All results below come from a machine-learned surrogate that estimates what the named method would give; none is a calculation or measurement. Some random noise has been added.

ML-r2SCAN puts the bulk-to-interface segregation energy for a single W interstitial at an interface site in the WNi4/Si(001) stack (remark: an idealized interface) at -2.6 eV.
With exchange and correlation described by ML-HSE06, the binding energy (separated minus paired, all defects neutral) for the first-neighbour pair formed by La on the In sublattice and the Te-on-O substitution in In2O3 is about -0.11 eV.
This section concerns Ni at a site normally held by Ge directly beside the Nb-on-Ge substitution in SiGe, whose pair binding energy (neutral charge states, negative if unbound) in ML-HSE06 is 1.39 eV.
With exchange and correlation described by ML-r2SCAN, the bulk-to-interface transfer energy (dopant energy at the best interface site minus that in the semiconductor) for substitutional As on the Si site placed at the amorphous Ga0.7La0.3O1.5-on-Si(001) interface (remark: an idealized interface; a learned potential made the glass) is about -0.7 eV.
The ML-HSE06 number for the pairing energy (isolated neutral defects minus neutral pair, positive if bound) of the 1NN complex of an interstitial Ni atom with a single Zr interstitial in TiO2 (P42/mnm) is -0.8 eV.
We consider substitutional Mg on the Si site at the junction of amorphous HfO2 and Si(001) (remark: an idealized interface; a learned potential made the glass), for which the ML-r2SCAN segregation energy (negative when the best interface site is more stable than a site inside the semiconductor) is about -1.6 eV.
We report the ML-r2SCAN best-site segregation energy for an interstitial Ta atom placed at the Li-on-Si(111) interface (remark: an idealized interface) as about -0.7 eV.
